A fitted model's guesses for possibly hypothetical materials

When the Si/Si1−xGex (x = 0.59375) heterojunction, (001) orientation, at the in-plane lattice constant of Si0.0625Ge0.9375 is calculated with ML-HSE06 + SOC (remark: this method failed a lab check), the E_c(Si0.40625Ge0.59375) - E_c(Si) is 0.52 eV.
When the GaAs1−xSbx (x = 0.5)/InAs heterojunction, (001) orientation, at the in-plane lattice constant of In0.96Ga0.04P is calculated with ML-HSE06 + SOC (remark: this method failed a lab check), the E_v(GaAs0.5Sb0.5) - E_v(InAs) is 0.22 eV.
We ran an ML model of the study of adsorption in HSE06 (starting from r2SCAN's structures) on the (102) surface of MgSiNP (I212121) and found that its E_ads(S) from HSE06 is -0.98 eV.
When Al(100)/KN3(112) is calculated with ML-r2SCAN+rVV10 (remark: this method failed a lab check), the work of separation is 0.39 J/m².
When Sr7Cu16ZnO24 (#1) is calculated with ML-r2SCAN+U (remark: without LO-TO splitting), the highest-frequency Γ mode without LO–TO splitting is 651 cm-1.
When Li2BeF4(010) (#40) is calculated with ML-r2SCAN, the γ_surf is 0.43 J/m².
We ran ML-r2SCAN on Ba7CaGa6Pt2 (#146) and found that its ΔE_f is -0.57 eV atom⁻¹.
When SrLaFeMoO6 (#11) is calculated with ML-r2SCAN+U, the effective mass (holes) is 2.67 m_e.
We ran ML-r2SCAN+rVV10 on Ta–Hf–Ti–O glass (24 at.% Ta, 2.6 at.% Hf, 2.6 at.% Ti and 70.7 at.% O) (remark: a learned potential made the glass) and found that its ΔE_f is -3.11 eV atom⁻¹.
We ran ML-PBEsol+U on Cs3K2Zn5P5O20 (#10) and found that its optical dielectric constant is 2.66.
When AlGaGe4As3P(211) (#62) is calculated with ML-r2SCAN, the valence band maximum below the vacuum level is 5.05 eV.
We ran ML-HSE06 + SOC on the InAs1−xPx (x = 0.5625)/HgxMg1−xSe (x = 0.25) heterojunction, (001) orientation, at the in-plane lattice constant of Hg0.25Mg0.75Se (remark: this method failed a lab check) and found that its E_v(InAs0.4375P0.5625) - E_v(Hg0.25Mg0.75Se) is 0.93 eV.